Machine-learning estimates, not calculations

crystal  space group  case  method  result
monoclinic HfO2  -  tantalum-copper pair (Ta_Hf–Cu_i)  surrogate hybrid DFT (HSE06)  pairing energy (Ta_Hf⁰ + Cu_i⁰ -> (Ta_Hf-Cu_i)⁰, energy released on pairing) 0.66 eV
3C-SiC  -  chlorine-sulfur pair (Cl_C–S_Si)  surrogate hybrid DFT (HSE06)  pairing energy (Cl_C²⁺ + S_Si⁺ -> (Cl_C-S_Si)³⁺, energy released on pairing) 1.12 eV
Al2O3  C2/m  Re migration by the interstitial mechanism, θ-phase, charge 0  surrogate DFT (r2SCAN)  migration barrier 0.69 eV